Machine-learning estimates for known or invented materials (not simulated directly)

ML-DFT (r2SCAN) run on MgBi2ZrO6 in R3, at 300 K finished: κL (isotopically pure) = 2.24 W m-1 K-1
ML-DFT (r2SCAN) run on NaTl4In5Se10 in No. 87 finished: κL (avg., isotopically pure, 300 K, r2SCAN-BTE) = 0.40 W m-1 K-1
ML-DFT (r2SCAN) run on Sc8SiO14 in No. 26 finished: κL (avg., isotopically pure, 300 K, r2SCAN-BTE) = 2.91 W m-1 K-1
ML-r2SCAN+U run on PbNiTiO4 in No. 74, at a temperature of 300 K finished: κL (isotopically pure) = 2.38 W m-1 K-1
ML-r2SCAN+rVV10 run on BiAsSe in No. 62, temperature: 300 finished: κL (avg., isotopically pure, 300 K, r2SCAN-BTE) = 2.47 W m-1 K-1
ML-DFT (r2SCAN) run on Pb4Hf3SnO12 in No. 67, at a temperature of 300 K finished: κL (isotopically pure) = 1.64 W m-1 K-1
ML-r2SCAN+rVV10 run on Hg3In2Se6 in R3 finished: κL (avg., isotopically pure, 300 K, r2SCAN-BTE) = 0.47 W m-1 K-1
ML-DFT (r2SCAN) run on Rb2Pb4O7 in P-1, at 300 K finished: κL (isotopically pure) = 1.64 W m-1 K-1
ML-DFT (r2SCAN) run on Be2AsP3 in No. 44, temperature: 300 finished: κL (avg., isotopically pure, 300 K, r2SCAN-BTE) = 96 W m-1 K-1
ML-r2SCAN+rVV10 run on BaIn2Se2S2 in Cccm, at 300 K finished: κL (isotopically pure) = 2.43 W m-1 K-1
ML-DFT (r2SCAN) run on BiYO3 in No. 161 finished: κL (avg., isotopically pure, 300 K, r2SCAN-BTE) = 3.22 W m-1 K-1
ML-DFT (r2SCAN) run on BaAsP4 in No. 11, at a temperature of 300 K finished: κL (isotopically pure) = 2.35 W m-1 K-1
ML-r2SCAN+rVV10 run on SrZnAl2S5 in No. 140, at a temperature of 300 K finished: κL (isotopically pure) = 1.88 W m-1 K-1
ML-DFT (r2SCAN) run on RaGeO3 in Pna21, at 300 K finished: κL (isotopically pure) = 1.99 W m-1 K-1
ML-r2SCAN+rVV10 run on AuLiZnSnSe4 in No. 82, at a temperature of 300 K finished: κL (isotopically pure) = 0.61 W m-1 K-1
ML-r2SCAN+rVV10 run on K3LaPb2Ge2 in No. 5, temperature: 300 finished: κL (avg., isotopically pure, 300 K, r2SCAN-BTE) = 0.48 W m-1 K-1
ML-DFT (r2SCAN) run on Li2TlBi3S6 in No. 12, temperature: 300 finished: κL (avg., isotopically pure, 300 K, r2SCAN-BTE) = 0.83 W m-1 K-1
ML-DFT (r2SCAN) run on TiV7CuAg7O24 in No. 148 finished: κL (avg., isotopically pure, 300 K, r2SCAN-BTE) = 1.02 W m-1 K-1
ML-r2SCAN+rVV10 run on Ga4Te5Se18S10N6 in No. 146, at a temperature of 300 K finished: κL (isotopically pure) = 0.62 W m-1 K-1
ML-DFT (r2SCAN) run on HfZr15Sc6SO40 in No. 5, at a temperature of 300 K finished: κL (isotopically pure) = 4.6 W m-1 K-1
ML-DFT (r2SCAN) run on YSbO4 in No. 2 finished: κL (avg., isotopically pure, 300 K, r2SCAN-BTE) = 5.4 W m-1 K-1
ML-r2SCAN+rVV10 run on NbCl3 in Amm2, at 300 K finished: κL (isotopically pure) = 6.0 W m-1 K-1
ML-r2SCAN+rVV10 run on ZnInSnAs3 in C2221, temperature: 300 finished: κL (avg., isotopically pure, 300 K, r2SCAN-BTE) = 15.1 W m-1 K-1
ML-DFT (r2SCAN) run on SiNi20Ge3O32 in No. 11, at a temperature of 300 K finished: κL (isotopically pure) = 13.6 W m-1 K-1
ML-r2SCAN+rVV10 run on NaIn3AlP3TeS in No. 3 finished: κL (avg., isotopically pure, 300 K, r2SCAN-BTE) = 4.9 W m-1 K-1
ML-DFT (r2SCAN) run on PdW2Se6 in No. 53, at a temperature of 300 K finished: κL (isotopically pure) = 16.3 W m-1 K-1
ML-r2SCAN+rVV10 run on MgMnAl4Se8 in No. 160, at a temperature of 300 K finished: κL (isotopically pure) = 4.8 W m-1 K-1
ML-r2SCAN+U run on NiCo2O6 in No. 12, at a temperature of 300 K finished: κL (isotopically pure) = 129 W m-1 K-1
ML-DFT (r2SCAN) run on MgSnSbP in No. 24 finished: κL (avg., isotopically pure, 300 K, r2SCAN-BTE) = 7.9 W m-1 K-1
ML-DFT (r2SCAN) run on TiRuOsSi in No. 216, at a temperature of 300 K finished: κL (isotopically pure) = 27.4 W m-1 K-1
ML-r2SCAN+U run on Tb7Y12Co2O33 in No. 62, at a temperature of 300 K finished: κL (isotopically pure) = 3.5 W m-1 K-1
ML-DFT (r2SCAN) run on Ba6Ca4Y5Ag5F40 in No. 113, temperature: 300 finished: κL (avg., isotopically pure, 300 K, r2SCAN-BTE) = 0.96 W m-1 K-1